Rough figures, taken from calculations and perturbed at random

{"compound": "Si-I", "system": "one Pt atom in place of a host Si atom in the first coordination shell of one As atom in place of a host Si atom", "method": "approximate HSE06", "transition level above valence band (+1/0) [eV]": 0.8}
{"compound": "2H-MoS2", "space_group": "P63/mmc", "system": "substitutional C on the S sublattice paired with a Cl_S substitution", "method": "approximate HSE06", "thermodynamic charge transition level (0/-1) from the valence band [eV]": 0.97}
{"compound": "alpha-Al2O3", "system": "F substituting for O adjacent to Cl on the O sublattice", "method": "approximate HSE06", "remark": "a lower state of Cl_O–F_O(+3) may be missing", "+3/+2 level, VBM-referenced [eV]": 0.79}
{"compound": "polar orthorhombic HfO2", "system": "Ta_Hf substitutional defect directly beside the N-on-O substitution", "method": "approximate HSE06", "location of ε(+2/+1) above the valence band edge [eV]": 1.69}
{"compound": "HfZrO4", "space_group": "Pc", "system": "carbon at an oxygen site next to tungsten substituting for hafnium, an ordered alloy", "method": "approximate HSE06", "-1/-2 level relative to the VBM [eV]": 4.07}
{"compound": "bixbyite In2O3", "space_group": "Ia-3", "system": "complex of a Ti atom occupying an In site and the In vacancy", "method": "approximate HSE06", "remark": "the host may rearrange around Ti_In–v_In(+2); the host may rearrange around Ti_In–v_In(+1)", "thermodynamic charge transition level (+2/+1) from the valence band [eV]": 0.34}
{"compound": "bixbyite Y2O3", "system": "vacancy on the Y site", "method": "approximate HSE06", "remark": "the host may rearrange around v_Y(+2); the host may rearrange around v_Y(+1); a lower state of v_Y(+2) may be missing", "energy of the +2/+1 transition above the valence band top [eV]": 0.32}
{"compound": "β-Ga2O3", "system": "complex of carbon in place of one oxygen atom and zinc in place of one gallium atom", "method": "approximate HSE06", "remark": "the host may rearrange around C_O–Zn_Ga(+5); C_O–Zn_Ga(+5) may not be converged", "ε(+5/+3) − E_V [eV]": 1.62}